Task: estimate the ML-r2SCAN+rVV10 result for the tetragonal TaMoN(001)/orthorhombic Ag2BaSnS4(001) interface (remark: this method failed a lab check).
Answer: work of separation 0.9 J/m²